formula; symmetry; case; method; remark; result
La2H2TeS; P-3m1; N_{S}, defect formation energy minimized over growth conditions; ML-r2SCAN with HSE06 band edges; further charges may be stable; formation energy for EF in the middle of the band gap 2.2 eV
LaAl7InGa5O19; Pmm2; -; ML-DFT-HSE06; -; estimated band-gap energy 3.5 eV